These calculated values have been blurred a little, so none is exact.

Our approximate r²SCAN+rVV10 with HSE06 band edges estimate of the valence band step from SnSe2 to ZrSe3 for SnSe2 on ZrSe3 (remark: this method failed a lab check: barrier for holes) is about 1.20 eV.
Q: What is the approximate r2SCAN meta-GGA Q (diffusion) for Co migration by the vacancy mechanism in Nb (Im-3m, bcc, on Nb's site, paired with a vacancy of Nb)? A: 3.4 eV.
The approximate r2SCAN meta-GGA result for the metastable trap level E_t − E_v (-/0) of the H_i-F_O associate in baddeleyite-type hafnium oxide is about 4.57 eV.
The approximate PBE0 functional places the trap level E_t − E_v (0/+) for the N_O-Ga_Zn associate in ZnO (zinc oxide) at about 1.37 eV.
The approximate r²SCAN (VASP, relaxed, k points: 3) segregation energy relative to the bulk for Ga for Si in plane 2 (site 1, with 2 Ge and 2 Si as neighbours) at a contact of amorphous Ti0.50(Si,Ge)0.50 on Si0.5Ge0.5, wide sample 7 is about -0.50 eV.
Checked the approximate r2SCAN meta-GGA shift in band alignment of Si0.5Ge0.5 with respect to silicon for Pb replacing Ge or Si at the interface between Si0.5Ge0.5 and the Si(111) substrate (1.95 x 10^14 cm^-2) (remark: the alloy is an ordered stand-in) and got about 0.02 eV.
Here the φ_Bp for c-BN (001) covered by NbCr2 (remark: this method failed its lab check) is given by approximate r²SCAN with HSE06 band edges as about 2.19 eV.
This section concerns the interface between crystalline TiZrN2 and zirconia, interfacial oxygen 2 nm⁻² (remark: a learned potential made the glass), whose unrelaxed W_ad in approximate r2SCAN meta-GGA is 3.98 J/m^2.
Approximate r2SCAN meta-GGA puts the grain boundary segregation free energy for the La impurity in Au at T = 750 K at -1.0 eV.
Estimated conduction band step from Mg2SiO4 to Ba2ZnN2 for Ba2ZnN2 (001) on magnesium orthosilicate (101) (approximate r²SCAN+rVV10 with HSE06 band edges): -0.82 eV.
Applied to Be_In in c-indium oxide (remark: the host may rearrange around Be_In(+1)), approximate HSE06 hybrid DFT gives the trap level E_t − E_v (0/+) as about 1.0 eV.
The predicted valence band step from MgAl2Se4 to SnS2 for MgAl2Se4 on SnS2 (remark: unreliable, as it has next to no gap; this method failed a lab check: barrier for holes), using approximate r²SCAN+rVV10 with HSE06 band edges, is -2.1 eV.
Our approximate HSE06 hybrid DFT estimate of the trap depth E_c − E_t (3-/-) for the Hf_Al-C_O associate in α-alumina (R-3c) (remark: C_O–Hf_Al(-3) has rearranged away from the named sites; the host may rearrange around C_O–Hf_Al(-3)) is about 0.3 eV.
